KUS3 (space group P63/mmc), Cl on S's site
functional: ML-DD-RSH-CAM
remark: further charges may be stable
(0/-) CTL above the VBM: 2.06 eV

Mo2Mn2C (space group Fd-3m), (111) surface
functional: an ML model of the study of adsorption in HSE06+D4 (starting from r2SCAN's structures)
E_ads(F) from HSE06+D4: -1.70 eV

Al0.125Ga0.875As0.5625P0.4375/Si0.6875Ge0.21875Sn0.09375 on Si0.5Ge0.5(001)
functional: ML-HSE06 + spin-orbit coupling
remark: this method failed a lab check
valence-band edge of Al0.125Ga0.875As0.5625P0.4375 above that of Si0.6875Ge0.21875Sn0.09375: -0.39 eV

Nb5Te4(100) (I4/m)/Tb2O2Te(103) (I4/mmm) stack
functional: ML-r2SCAN+rVV10 with HSE06 band edges
remark: this method failed a lab check; 4f levels left out
Schottky barrier height for electrons: 0.94 eV